film of indium antimonide (110) [F-43m] on gallium arsenate (01-12) [P3_121] by ML-r2SCAN+rVV10 with HSE06 band edges → conduction offset (film less substrate) -1.29 eV
AuCo4S8 in F-43m by ML-r²SCAN → rms Fermi velocity 2.22 ×10⁵ m/s
niobium arsenide (001) [I4_1md]/zinc monoantimonide (100) [Pbca] contact by ML-r2SCAN+rVV10 with HSE06 band edges (remark: this method failed a lab check) → hole barrier 0.08 eV
Co3Ag2Al in P4/mmm by ML-r²SCAN → sunlight absorbed by an opaque piece 34.7 %
rhodium diarsenide (RhAs2) in P2_1/c, germanium incorporated on the arsenic sublattice (Ge_As) by ML-DD-RSH-CAM (remark: further charges may be stable) → transition level below conduction band (0/-1) 0.61 eV
gallium(III) oxide (Ga2O3) in C2/m, gold incorporated on the oxygen sublattice (Au_O) by ML-DD-RSH-CAM (remark: further charges may be stable) → transition level below conduction band (+1/0) 1.71 eV
Ba2EuReO6 in Fm-3m by ML-r²SCAN → absorption of a small sphere in water (400 to 700 nm) 2.23 μm²/μm³
Ag3CuCl4 in Pmn2_1, neutral chlorine vacancy (V_Cl) by ML-r2SCAN+rVV10 → change of the net moment by a vacancy 0.660 μB